# Learned estimates of DFT results (not simulated directly)

With ML-r2SCAN+rVV10, we obtain for the (10-12) surface of Ba2SrMg6Sb6 (space group P-3m1) a tensile surface stress averaged over directions of 0.3 N/m.
With ML-r2SCAN+U, we obtain for the (11-20) surface plane of BaF$_{6}$Ni (space group R-3m, no. 166) a tensile surface stress averaged over directions of 0.7 N/m.
Calculations on the (101) surface plane of Al$_{2}$O$_{6}$Zn$_{3}$ (space group I4/mmm, no. 139) with ML-r2SCAN meta-GGA yield a tensile surface stress averaged over directions of 1.8 N/m.
With ML-r2SCAN meta-GGA, we obtain for the (111) surface plane of Fe$_{2}$InMg (space group Fm-3m, no. 225) a tensile surface stress averaged over directions of 0.7 N/m.
With ML-r2SCAN+U, we obtain for the (10-1) surface of Ca2CrTaO6 (space group P21/c) a tensile surface stress averaged over directions of 1.7 N/m.
With ML-r2SCAN meta-GGA, we obtain for the (001) surface plane of Mn$_{2}$Pb$_{2}$Sr (space group I4/mmm, no. 139) a tensile surface stress averaged over directions of 0.2 N/m.
With ML-r2SCAN+rVV10, we obtain for the (110) surface plane of HfTe$_{4}$ (space group P4/mcc, no. 124) a tensile surface stress averaged over directions of -0.1 N/m.
With ML-r2SCAN+rVV10, we obtain for the (101) surface plane of GePb$_{3}$S$_{4}$ (space group Pm, no. 6) a tensile surface stress averaged over directions of 0.2 N/m.